Calculated results with some random noise added

compound & space group & system & functional & remark & result \\
\hline
diamond-cubic Ge & - & vacancy of Ge next to a vacancy of Ge & approximate HSE06 & v_Ge–v_Ge(0) may not be converged & binding energy of the neutral pair 1.75 eV \\
silicon & - & interstitial Ge in the +2 charge state & approximate r2SCAN & In r2SCAN, at the highest saddle, a mostly empty level lies below the host's valence edge, so the defect may not quite hold this charge there & rate-limiting migration barrier (in all three dimensions) 1.28 eV \\
molybdenite (MoS2) & P63/mmc & first-neighbour pair formed by N at a site normally held by S and Se on the S sublattice & approximate HSE06 & N_S–Se_S(-1) has its parts in two layers & binding energy evaluated at mid-gap 0.16 eV \\
CaF2 & Fm-3m & complex of Y occupying one Ca site and one Na atom in place of a host Ca atom at nearest-neighbour separation & approximate HSE06 & - & E(+1/0) − E_VBM 0.96 eV \\
A-La2O3 & - & Al on La's site next to Ge on La's site & approximate HSE06 & - & -1/-3 transition level relative to the CBM (downward) 0.4 eV \\
zinc-blende GaAs & F-43m & substitutional Mg on the Ga site and an empty Ga lattice site side by side & approximate HSE06 & Mg_Ga–v_Ga can rearrange into a lower defect; v_Ga can rearrange into a lower defect & pair binding energy (Mg_Ga(-1) + v_Ga(-1) → Mg_Ga–v_Ga(-2)) 0.09 eV \\
rutile SnO2 & - & In substituting for Sn paired with Nb substituting for Sn & approximate HSE06 & - & binding energy when E_F lies at the valence band's top 0.15 eV \\
quartz (SiO2) & P3221 & Ge on Si's site next to N on O's site & approximate HSE06 & - & charge-neutral pair binding energy 0.02 eV \\